Surrogate-model predictions

With ML-predicted HSE06, we obtain for the first-neighbour pair formed by the Cr_i defect and an interstitial Cr atom in wurtzite BeO a complex binding energy, Cr_i(0) + Cr_i(+1) → Cr_i–Cr_i(+1) of 1.6 eV.

Calculations on Ba on Zr's site next to Mo on Zr's site in monoclinic ZrO2 with ML-HSE06 yield an energy gain upon Ba_Zr(-2) + Mo_Zr(0) → Ba_Zr–Mo_Zr(-2) of 0.19 eV.

Calculations on a complex of a single In interstitial and C at an interstitial site at nearest-neighbour separation in zinc-blende InP with estimated HSE06 yield a binding energy of the 0 complex of 1.38 eV.

Calculations on a nearest-neighbor pair of a H_i interstitial and zinc substituting for carbon in C (Fd-3m) with estimated HSE06 yield a binding energy of the -1 complex of 3.47 eV.

With ML-estimated HSE06, we obtain for B on Si's site next to Pt on Si's site in 4H-SiC an association energy for B_Si(0) + Pt_Si(+1) → B_Si–Pt_Si(+1) of 0.82 eV.

Calculations on the Cr_i defect and the Li interstitial on neighbouring sites in silicon with estimated HSE06 yield a binding energy associated with Cr_i(+1) + Li_i(+1) → Cr_i–Li_i(+2) of -0.17 eV.

Calculations on the 1NN complex of a single Ca atom replacing Al with the Sn_Al substitutional defect in w-AlN with surrogate HSE06 yield a binding energy, neutral complex from neutral partners of 4.2 eV.

Calculations on the Ge_Ga-Ga_i pair in wurtzite GaN with surrogate HSE06 yield a binding energy (positive if they attract) (between neutral defects) of 0.37 eV.

Calculations on Mn substituting for In next to P at a Ga site in InGaZnO4 (P2/m) (an ordered alloy) with ML-HSE06 yield a Fermi-level-dependent binding energy at mid-gap of 0.1 eV.

Calculations on a complex of Mn replacing a Si atom and a Ti_Si substitution in β-Si3N4 (P63/m) with surrogate HSE06 yield a binding energy in the neutral charge state of 0.21 eV.

Calculations on interstitial Ni beside S on the O site in cubic Y2O3 (Ia-3) with ML-estimated HSE06 yield a defect-pair binding energy for S_O(0) + Ni_i(+2) → S_O–Ni_i(+2) of 0.66 eV.

With estimated HSE06, we obtain for substitutional Mo on the Ce sublattice paired with a vacant O site in cubic CeO2 a complex binding energy for total charge -2 of 0.72 eV.

Calculations on K on In's site next to Si on In's site in bixbyite In2O3 with ML-predicted HSE06 yield a complex binding energy with E_F at the host's own trapped hole's level of 0.89 eV.

With surrogate HSE06, we obtain for As in place of one Si atom paired with Nb replacing a Si atom in sinoite (Si2N2O) a pair binding energy (As_Si(+1) + Nb_Si(0) → As_Si–Nb_Si(+1)) of 0.36 eV.

With surrogate HSE06, we obtain for the 1NN complex of a single S atom replacing O with a single N interstitial in wurtzite ZnO (P63mc) a binding energy for all-neutral constituents of -0.07 eV.

With estimated HSE06, we obtain for Fe on the B sublattice next to one Li atom in place of a host B atom in cubic BN an energy released by the reaction Fe_B(0) + Li_B(-1) → Fe_B–Li_B(-1) of 1.36 eV.

Calculations on Ca occupying one W site immediately neighbouring a single K interstitial in 2H-WS2 (P63/mmc) with estimated HSE06 yield a binding energy associated with Ca_W(-1) + K_i(+1) → Ca_W–K_i(0) of 0.75 eV.

Calculations on Ag on Hf's site next to Ca on Hf's site in monoclinic HfO2 with surrogate HSE06 yield a binding energy of the -5 complex of -1.03 eV.

With estimated HSE06, we obtain for the first-neighbour pair formed by the Mn_Cd substitutional defect and one In atom in place of a host Cd atom in zinc-blende CdTe a charge-conserving binding energy for In_Cd(+1) + Mn_Cd(0) → In_Cd–Mn_Cd(+1) of 0.12 eV.

With surrogate HSE06, we obtain for the Y_Hf-Co_i pair in hafnon, HfSiO4 a binding energy in the neutral charge state of 5.86 eV.

Calculations on I on P's site next to interstitial O in zinc-blende GaP with estimated HSE06 yield a binding energy (positive if they attract) (I_P(+2) + O_i(0) → I_P–O_i(+2)) of 0.01 eV.

With estimated HSE06, we obtain for the first-neighbour pair formed by one O atom in an interstitial position and one S atom in place of a host O atom in rutile TiO2 a charge-neutral pair binding energy of 0.39 eV.

With surrogate HSE06, we obtain for the nearest-neighbour pair of substitutional Re on the Mg site and a single N interstitial in B1 MgO an energy released by the reaction Re_Mg(+2) + N_i(-1) → Re_Mg–N_i(+1) of 2.17 eV.

With ML-predicted HSE06, we obtain for Fe substituting for Ge next to Zn at a Ge site in alpha-quartz GeO2 (P3121) a pair binding energy (Fe_Ge(0) + Zn_Ge(-1) → Fe_Ge–Zn_Ge(-1)) of 0.98 eV.